Estimates, from a fitted model

# ML-estimated elastic constant C13 [GPa]; ML-estimated total thermal conductivity [W/(m K)]; ML-estimated highest zone-center phonon frequency [wavenumbers]; ML-estimated melting point [K]
TeO1.5Se0.5 [P41212, #92] is 20 1.85 642 839
Fe2CoF8 is 41 3.30 628 1029
Sc2CF2 is 57 7.5 624 1961
Ti3La [P63/mmc] is 46 4.57 241 1463
TlGaAs2 is 50 5.3 252 964
RbNaSO4 is 22 1.28 1174 1034
Cd0.85Pt0.15 is 56 42.1 167 821
SrCo(CeO3)2 [R-3] is 90 2.71 638 1855
La1.8Sr0.2CuO4 is 100 2.76 605 1967
NiB2 is 170 49.6 860 1679
NdCu3(OH)6Cl3 is 34 2.06 2650 877
Li0.02Ti0.98O2 is 140 6.6 826 2018
Cs4Sb2P3 is 9 0.71 411 845
CaNi(CO3)2 is 71 4.92 1465 1444
CsK2ScAs2O8 is 29 1.74 908 1479
Ga0.96Sc0.04N is 110 42.5 699 2247
GeGa2 is 43 36.3 229 463
LaCo2IO4 is 69 2.46 664 1645
K3CoCl5 is 11 1.21 278 779
S3CO7 is 6.1 2.30 1800 303
Mg0.99Fe0.01O2H2 is 9 14.7 3983 1011
FeNi2 [P6222, #180] is 130 104 279 1659
Cd0.98Cu0.02Te is 36 3.72 150 1266
Fe3N2 is 120 13.0 665 1522
NiGa2 is 90 73 225 1051